Au2Hf2Zn15 (0001) surface (R-3m)
functional: ML-r²SCAN
work function: 4.43 eV